Estimates, from a fitted model

Columns: ML-estimated elastic constant c44 [gigapascals]; ML-estimated volume per atom [Å³ per atom]; ML-estimated Debye characteristic temperature [K]
NiMgO$_2$ | 121 9.21 735
Hg$_2$GdCa$_3$ | 24.8 30.3 186
FYb | 41.5 17.66 258
Mn0.98Mg0.0098Na0.0002Ca0.01TiO3 | 67 10.83 569
Cu$_3$Y$_2$K$_6$F$_{18}$ | 20.6 15.16 338
TlMnRb$_2$GeF$_9$ | 16.4 16.62 255
AuGa$_3$ | 23.0 18.24 215
Ti$_{0.892}$In$_{0.108}$ | 59 17.89 372